Machine-learning estimates, not calculations

compound; symmetry; system; functional; result
ferroelectric orthorhombic HfO2; -; Sc-W pair (ScHf–WHf); estimated HSE06; binding energy of the complex for (Sc_Hf–W_Hf)^{0} formed from Sc_Hf^{-} + W_Hf^{+} (positive if bound) 0.28 eV
hexagonal BN; -; Na incorporated on the B sublattice complexed with a vanadium interstitial; ML-predicted HSE06; binding energy of the complex for (Na_B–vanadium_i)^{+} formed from Na_B^{-} + vanadium_i^{2+} (positive if bound) 4.3 eV
hexagonal GaN; -; Mg-vacancy pair (MgGa–VGa); ML-HSE06; binding energy of the complex for (Mg_Ga–Va_Ga)^{+} formed from Mg_Ga^{0} + Va_Ga^{+} (positive if bound) 1.01 eV
beta-Si3N4; P63/m, No. 176; Be-K pair (Be_Si–K_i); surrogate HSE06; binding energy of the complex for neutral defects (positive if bound) 6.24 eV
InGaZnO4; P2/m; Nb on Zn's site next to Sn on Zn's site, an ordered alloy; ML-HSE06; binding energy of the complex for (Nb_Zn–Sn_Zn)^{3+} formed from Nb_Zn^{+} + Sn_Zn^{2+} (positive if bound) -0.48 eV
wurtzite ZnO; -; Mo-Na pair (MoZn–NaZn); ML-HSE06; binding energy of the complex for (Mo_Zn–Na_Zn)^{0} formed from Mo_Zn^{+} + Na_Zn^{-} (positive if bound) 0.55 eV
HfSiO4; I41/amd; C on O's site next to a vacancy of O; ML-HSE06; binding energy of the complex for (C_O–Va_O)^{2-} formed from C_O^{2-} + Va_O^{0} (positive if bound) 0.58 eV
β-Ga2O3; C2/m, No. 12; Cl-Co pair (Cl_O–Co_i); ML-predicted HSE06; binding energy of the complex for Fermi energy at mid-gap (positive if bound) -0.96 eV
rutile GeO2; P42/mnm; Sr on Ge's site next to a vacancy of Ge; ML-estimated HSE06; binding energy of the complex for Fermi energy at the valence band edge (positive if bound) 3.29 eV
diamond-cubic Ge; Fd-3m, No. 227; Co-Fe pair (Co_Ge–Fe_i); estimated HSE06; binding energy of the complex for neutral defects (positive if bound) 0.87 eV
theta-Al2O3; C2/m; C on Al's site next to Cl on O's site; ML-estimated HSE06; binding energy of the complex for (C_Al–Cl_O)^{3-} formed from C_Al^{2-} + Cl_O^{-} (positive if bound) 3.7 eV
alpha-SnO; P4/nmm, No. 129; Mg-vacancy pair (MgSn–VO); estimated HSE06; binding energy of the complex for Fermi energy at mid-gap (positive if bound) 0.72 eV